Estimated by a model fitted to DFT

[ML-predicted HSE] bixbyite indium sesquioxide (Ia-3), pair made of tungsten substituting for indium and carbon substituting for indium (W_In–C_In): binding energy (positive if they attract) (C_In(+1) + W_In(+3) + 3 e⁻ → C_In–W_In(+1)) = 0.89 eV